Q: What does ML-r2SCAN give for the (110) surface of TiO2 (space group Pa-3)?
A: The tensile surface stress averaged over directions is 0.41 N/m.

Task: estimate the ML-r2SCAN result for the (001) tetragonal Ag4Mg2Sr surface (space group I4/mmm).
Answer: tensile surface stress averaged over directions 0.51 N/m

Task: estimate the ML-r2SCAN result for the (21-32) hexagonal Sn3Zr5Sb surface (space group P6_3/mcm).
Answer: tensile surface stress averaged over directions 1.80 N/m

Task: estimate the ML-r2SCAN result for the (100) orthorhombic SnAlO3 surface (space group Amm2).
Answer: tensile surface stress averaged over directions 0.98 N/m

Q: What does ML-r2SCAN give for the (100) surface of Be2Al2O5 (space group Cm)?
A: The tensile surface stress averaged over directions is -0.18 N/m.

Q: What does ML-r2SCAN give for the (001) tetragonal Ag3La2Al surface (space group P4/mmm)?
A: The tensile surface stress averaged over directions is 0.85 N/m.

Q: What does ML-r²SCAN+rVV10 give for the (001) orthorhombic CoYbCsS3 surface (space group Cmcm)?
A: The tensile surface stress averaged over directions is 0.17 N/m.

Q: What does ML-r2SCAN give for the (10-17) surface of AgRhO2 (space group R-3m)?
A: The tensile surface stress averaged over directions is 0.61 N/m.

Task: estimate the ML-r2SCAN result for the (010) monoclinic CeAgO5As surface (space group C2/c).
Answer: tensile surface stress averaged over directions 0.11 N/m

Task: estimate the ML-r2SCAN result for the (01-12) surface of RaAl2Sb2O7 (space group R32).
Answer: tensile surface stress averaged over directions -0.06 N/m

Q: What does ML-r²SCAN+rVV10 give for the (101) tetragonal AgKO surface (space group I4/mmm)?
A: The tensile surface stress averaged over directions is 0.33 N/m.

Task: estimate the ML-r2SCAN result for the (10-10) hexagonal Ta3CuO3 surface (space group P6_3/m).
Answer: tensile surface stress averaged over directions 0.47 N/m

Q: What does ML-r²SCAN+rVV10 give for the (110) surface of HoSb (space group Fm-3m)?
A: The tensile surface stress averaged over directions is 0.88 N/m.

Task: estimate the ML-r2SCAN result for the (10-2) monoclinic Tl6S7 surface (space group P2_1/m).
Answer: tensile surface stress averaged over directions 0.22 N/m

Q: What does ML-r2SCAN give for the (10-1) surface of Cu3SnP7 (space group P21/m)?
A: The tensile surface stress averaged over directions is 0.11 N/m.

Task: estimate the ML-r2SCAN result for the (101) orthorhombic NpLa3O7 surface (space group Cmcm).
Answer: tensile surface stress averaged over directions 0.62 N/m

Task: estimate the ML-r2SCAN result for the (001) orthorhombic FeNaP surface (space group Pnma).
Answer: tensile surface stress averaged over directions 0.44 N/m

Task: estimate the ML-r2SCAN result for the (103) tetragonal RhPt2NiTiMg2Hf surface (space group P4mm).
Answer: tensile surface stress averaged over directions 2.09 N/m

Task: estimate the ML-r2SCAN result for the (101) orthorhombic CuSrO2 surface (space group Pnma).
Answer: tensile surface stress averaged over directions 0.59 N/m

Q: What does ML-r2SCAN give for the (101) tetragonal AlCd2AgTe4 surface (space group I-42m)?
A: The tensile surface stress averaged over directions is 0.05 N/m.

Q: What does ML-r2SCAN give for the (01-12) rhombohedral NSc3Rh4 surface (space group R-3m)?
A: The tensile surface stress averaged over directions is 1.99 N/m.

Q: What does ML-r2SCAN give for the (0001) trigonal Cu3Pt2 surface (space group P-3m1)?
A: The tensile surface stress averaged over directions is 2.43 N/m.

Task: estimate the ML-r²SCAN+rVV10 result for the (010) surface of SnGeS3 (space group P21/c).
Answer: tensile surface stress averaged over directions 0.08 N/m

Task: estimate the ML-r²SCAN+rVV10 result for the (11-20) rhombohedral ordered Mg0.5Zn0.5Te0.5S0.5 surface (space group R3m).
Answer: tensile surface stress averaged over directions 0.29 N/m